Estimates, from a fitted model

# ML-estimated band gap [eV]; ML-estimated volume per atom [Å³/atom]
TbSnO3 | 3.1 14.56
Cs2AgBi0.17Sb0.83Br6 | 2.1 35.8
Ga2AlN3 | 4.1 11.13
WGaZnN3 | 1.4 10.92
SrNaP | 1.7 25.5
CuZn1.8Hg0.2GaTe4 | 1.3 27.5
Yb(AlH4)3 [Fm-3c] | 2.4 10.55
Cd2Si0.2Ge0.8Se4 | 2.0 26.3
Nd3PTe7 | 0.73 30.3
Li0.96Ag0.04GaS2 | 3.9 19.89
RbGd(TeO3)2 | 3.6 17.78
K2AgBi0.99Sb0.01Cl6 | 2.7 29.3
Mg0.74Co2.26O4 | 1.7 9.58
Cs0.3Rb0.7Ni2F7 | 1.9 14.08
Ba0.62Sr0.38Si2 | 1.2 25.2
BiSbCClO4 | 3.1 15.53